Estimated by a model fitted to DFT

Compound & Space group & Case & Theory & Remark & Result \\
\hline
crystalline InGaZnO4, with Ga and Zn ordered in rows & - & tin in place of one indium atom beside calcium replacing a zinc atom & surrogate HSE06 & - & binding energy (positive if they attract) (between neutral defects) 0.03 eV \\
anatase TiO2 & - & Cl substituting for O and Nb on the Ti sublattice on neighbouring sites & ML-estimated HSE06 & shallow levels aren't counted & transition level above valence band (+4/+2) 1.04 eV \\
diamond cubic Si & Fd-3m & first-neighbour pair formed by Y substituting for Si and Ga on the Si sublattice & surrogate HSE06 & - & binding energy (positive if they attract) (between neutral defects) 1.42 eV \\
InP & - & C on P moving with a neighbouring V_P carrying total charge +2, zinc-blende & ML-estimated r2SCAN & - & rate-limiting migration barrier 2.26 eV \\
rhombohedral YOF & - & Te interstitial in the +2 charge state & estimated r2SCAN & - & migration enthalpy 1.71 eV \\
C-type Y2O3 & - & Na_Y substitution next to a H interstitial & ML-HSE06 & - & binding energy (positive if they attract) (between neutral defects) 5 eV \\
diamond & - & Ag on interstitial sites in the +1 charge state & surrogate HSE06 & - & long-range migration barrier 2.42 eV \\
monoclinic HfO2 & - & Cu on Hf's site next to Nb on Hf's site & estimated HSE06 & - & complex binding energy, Cu_Hf(0) + Nb_Hf(+1) → Cu_Hf–Nb_Hf(+1) 0.27 eV \\
Ge & - & defect pair of the vanadium interstitial and the Li interstitial & surrogate DFT-HSE06 & - & binding energy (positive if they attract) (Li_i(+1) + vanadium_i(0) → Li_i–vanadium_i(+1)) 0.38 eV \\
BN & F-43m & C on B's site next to Hf on B's site & ML-estimated HSE06 & shallow levels aren't counted & energy of the -1/-2 transition above the valence band top 5.37 eV \\
bixbyite In2O3 & - & Ni on In's site next to Se on O's site & surrogate HSE06 & shallow levels aren't counted & distance of the +5/+3 level below the conduction band 1.7 eV \\
TiN & Fm-3m & W_N bound to a nearest-neighbour N vacancy, rock-salt & ML-predicted r2SCAN & - & migration barrier 3.78 eV \\